Compound  Symmetry  Theory  Remark  Estimated band gap with spin-orbit coupling [eV]
ZnB₄S₇  C2  ML-HSE  -  3.32
Ba₃SiBr₂  Fddd  ML-r²SCAN+rVV10  -  0.22
C₉H₉NO₅Se  P-1  ML-HSE  -  3.36
Al₂AuGaS₄  I-4  ML-r²SCAN+rVV10  -  1.79
BeGe2B2O8  I41/acd  ML-HSE  -  5.97
GaY₄AsS₉  Aea2  ML-r²SCAN  -  2.43
InAsSe₃  P2/c  ML-r²SCAN+rVV10  -  0.39
La2Pd4Ge3P  P-4m2  ML-r²SCAN  -  0.00
Rb4MnF6  R-3c  ML-GW (G0W0 from HSE06)  -  6.40
Lu6ZnTe3S2  C2/m  ML-HSE  -  0.00
SeIr₇  Fm-3m  ML-r²SCAN  -  0.00
NbPr₂LiO₆  Cmce  ML-HSE  4f levels left out  4.80